Estimates from a network trained on simulations for materials that may not exist (not first-principles results)

[ML-r2SCAN+U and HSE06] BiSnVO5 (P-1): static dielectric constant ε_0 = 20.0
[ML-r2SCAN+rVV10] Cs4Y2Sc8S2O15 (Ibam): m_h* = 1.79 m0